Formula  Space group  Case  Theory  Remark  Result
rhombohedral ZnAuF6  #148  -  ML-r²SCAN  without LO-TO splitting  maximum zone-center phonon frequency (no LO-TO splitting) 560 cm^-1
Li2GdNpSO8  R3m  -  ML-r²SCAN  -  E_f -2.66 eV atom⁻¹
Pd(B) alloy at 750 K  -  -  ML-r²SCAN  -  Gibbs energy of GB segregation -0.31 eV
HfRhZn3  P21/m  (001) surface  ML-RPBE  -  DFT (RPBE) adsorption energy for N* 0.09 eV
lanthanum disilicate (100) on rubidium oxide (110)  -  -  ML-r2SCAN+rVV10 with HSE06 band edges  -  valence band offset Ev(La2Si2O7) − Ev(Rb2O) -2.64 eV
amorphous Al-doped TeO2 (18 cation % Al)  -  -  ML-r2SCAN with HSE06's shift  a learned potential made the glass; this method failed a lab check  predicted Tauc gap 3.66 eV
Ca2RuF8  C2/m  -  ML-HSE  -  predicted E_gap 2.92 eV
amorphous Ba-doped SiO2 (11 cation % Ba)  -  -  ML-r²SCAN  a learned potential made the glass  total dielectric constant (electronic + ionic) 5.20
3C-SiC(110) covered by trimolybdenum silicide  -  -  ML-r2SCAN with HSE06 band edges  this method failed a lab check  barrier height ΦBn 0.54 eV
β-Ga2O3/β-AlGaO3 heterostructure grown on β-Al0.75In0.25GaO3(010)  -  -  an ML model of a dielectric-dependent hybrid + SOC  this method failed a lab check  valence band offset Ev(β-Ga2O3) − Ev(β-AlGaO3) 0.00 eV
trigonal MnGeMg  #164  -  ML-r²SCAN  -  bulk modulus B0 64 GPa
trigonal Cs3NaOs2O8  #164  Pd interstitial defect (Pd_{i})  an ML model of the study of a defect (r2SCAN, against HSE06's band edges)  further charges may be stable  energy of formation of the defect with the Fermi energy at the gap centre, in the growth limit that favours it 2.10 eV
Fd-3m NdPt2(110) on Pnma GdGaO3(110)  -  -  ML-r2SCAN+rVV10 with HSE06 band edges  this method failed a lab check; 4f levels left out  barrier height ΦBn 2.29 eV
hexagonal LaRhAlI2  #194  neutral La vacancy (V_{La}), La-rich  ML-r²SCAN  -  formation energy E_f 4.51 eV
(010)-oriented monoclinic BaFe3Pb2 surface  #12  -  an ML model of the study of adsorption in HSE06+D4 (starting from r2SCAN's structures)  -  ΔE_ads of H (HSE06-D4) -0.64 eV
bilayer V2O5  -  -  ML-r2SCAN+rVV10  this method failed a lab check  work of separation W_sep 0.435 J/m²